Predictions of a model fitted to DFT for materials that may not exist (not calculations)

Crystal  Symmetry  System  Functional  Remark  Result
amorphous Al59La18Hf15Y8 oxynitride with 50% N  -  -  ML-r²SCAN with HSE06's shift  a learned potential made the glass; this method failed a lab check  estimated band gap energy by the Tauc method 3.83 eV
hexagonal WS$_{2}$(0001) covered by cubic ThN(111)  -  -  ML-r²SCAN+rVV10  this method failed a lab check  ideal work of separation 1.66 J m⁻²
crystalline Hf3Nb on amorphous Al2O3 with 7 O/nm² between them  -  -  ML-DFT (r2SCAN)  a learned potential made the glass; this method failed a lab check  effective work function (EWF) 3.46 eV
Cu$_{4}$Si$_{2}$Ta$_{3}$  P-62m  neutral vacancy on the copper sublattice (VCu), Cu-rich  ML-DFT (r2SCAN)  -  E$_{form}$ 1.16 eV
monolayer PdS2 on NiSi2(111)  -  -  ML-r²SCAN+rVV10 with HSE06 band edges  this method failed a lab check  electron injection barrier 0.69 eV
Bi2FeSe2BrCl4  P-1  (010) surface, from the bulk band edges  ML-r²SCAN+rVV10  -  ionization potential (IP) 6.67 eV
B$_{2}$BaBe$_{2}$CaF$_{2}$O$_{6}$  P-3c1  -  ML-DFT (r2SCAN)  -  average electron effective mass 0.57 mₑ
La$_{6}$SbSn  P4/mmm  -  ML-DFT (r2SCAN)  -  plasma frequency ω$_{p}$ 3.76 eV
Bi$_{28}$Mo$_{2}$O$_{47}$  P1  -  ML-hybrid DFT (HSE06)  -  high-frequency dielectric constant 5.24
trigonal HfS$_{2}$(0001) covered by trigonal SnSe$_{2}$(0001)  -  -  ML-r²SCAN+rVV10 with HSE06 band edges  -  valence band step from HfS$_{2}$ to SnSe$_{2}$ 0.39 eV
amorphous La62Fe38 oxynitride with 16% N  -  -  ML-DFT (r2SCAN)  a learned potential made the glass  ε(0) 22.9
V2GeS3  Cc  Co on V's site, in the growth that favours it most  ML-r²SCAN with HSE06 band edges  further charges may be stable  formation energy (E$_{F}$ = E$_{g}$/2) 1.14 eV
CaH$_{3}$Li$_{3}$O$_{8}$Zr$_{2}$  P2$_{1}$  -  ML-hybrid DFT (HSE06)  -  estimated electronic band gap 5.82 eV
ZnGa$_{2}$O$_{4}$ (zinc gallium oxide)  I4$_{1}$/amd  (001) facet  ML-r²SCAN+U  -  γ$_{surf}$ 1.38 J m⁻²
YNi$_{3}$/Cd$_{2}$SeTe(110) metal-semiconductor junction  -  -  ML-r²SCAN with HSE06 band edges  this method failed a lab check  electron injection barrier -0.38 eV
β-Al$_{1.25}$In$_{0.25}$Ga$_{0.5}$O$_{3}$/β-AlIn$_{0.25}$Ga$_{0.75}$O$_{3}$ heterojunction, coherently strained to (−201)-oriented β-Al$_{0.25}$Ga$_{1.75}$O$_{3}$  -  -  an ML model of a dielectric-dependent hybrid+SOC  this method failed a lab check  valence band step from β-AlIn$_{0.25}$Ga$_{0.75}$O$_{3}$ to β-Al$_{1.25}$In$_{0.25}$Ga$_{0.5}$O$_{3}$ -0.07 eV
ScSbO4  C2/c  -  ML-hybrid DFT (HSE06)  -  enthalpy of formation -2.33 eV atom⁻¹
amorphous Ga$_{9}$Si$_{6}$Se$_{9}$S$_{76}$ (at.%)  -  -  ML-r²SCAN+D3  a learned potential made the glass  energy of formation (E$_{form}$) -0.17 eV atom⁻¹
tetragonal Cu$_{2}$ZnGeSe$_{4}$(101) covered by monoclinic Ba$_{3}$As$_{14}$(001)  -  -  ML-r²SCAN+rVV10 with HSE06 band edges  -  valence band step from Cu$_{2}$ZnGeSe$_{4}$ to Ba$_{3}$As$_{14}$ -0.55 eV
rhombohedral LaCuO$_{2}$(01-12) covered by hexagonal Co(0001)  -  -  ML-r²SCAN+rVV10  this method failed a lab check  ideal work of separation 1.39 J m⁻²
F$_{18}$Ga$_{3}$Li$_{5}$Pb  P321  -  ML-DFT (r2SCAN)  -  static dielectric constant ε$_{0}$ 7.5
BRu$_{8}$Si(101) surface  I4/mcm  -  ML-DFT (r2SCAN)  -  electron work function 4.77 eV
O$_{24}$Re$_{4}$Sr$_{11}$  P321  -  ML-r²SCANh  -  high-frequency dielectric constant 4.12
BeF$_{6}$Zr(110) surface  Pnma  -  ML-DFT (r2SCAN)  -  γ$_{surf}$ 0.47 J m⁻²